Estimates, from a fitted model

For each compound: ML-estimated highest optical mode frequency [cm⁻¹]; ML-estimated thermal conductivity λ [W m⁻¹ K⁻¹]; ML-estimated indentation hardness [GPa]
KCuZrO3, 741 2.25 5.0
SrMg(GeO$_3$)$_2$, 890 3.83 7.2
Li4Mg3H10, 1309 5.9 2.25
CaPrInO4, 619 2.95 6.4
Ca$_2$MnTeO$_6$, 713 2.95 7.6
Gd2O2(SO4), 1113 3.27 4.34
Ga$_3$Pd, 236 29.8 4.19
Al$_2$Er$_6$H$_6$O$_{27}$Sn$_6$, 1575 2.48 7.8
BrFeO5Se2, 855 2.71 2.32
K$_3$TmAs$_2$Se$_8$, 317 0.71 1.11
Mg$_2$NiH$_{12}$O$_6$F$_6$, 2878 2.84 2.19
Li$_6$B$_6$H$_7$C$_5$, 2701 11.7 4.86
Ni$_2$PdSi$_2$, 427 22.3 7.3
Cs$_6$Cr$_4$Sb$_3$Cl$_{33}$, 381 0.62 1.11
Na$_{1.7}$Rh$_{0.96}$Ti$_{0.3}$O$_4$, 763 2.27 4.27
RhAsSe4, 300 3.20 2.09
NiPdO$_2$, 646 45.8 6.8
Bi$_3$Rh, 168 6.2 1.90
TbY$_2$Ag$_3$GeC$_2$, 500 1.83 4.73
BaMnH$_9$, 2015 2.24 2.08
CuSe$_2$I, 218 1.60 1.36
Cs$_2$ZnO$_4$, 872 0.88 1.97
NaNdNb$_4$O$_{12}$, 884 1.44 8.2
Cs2LiFeCl6, 326 0.98 1.17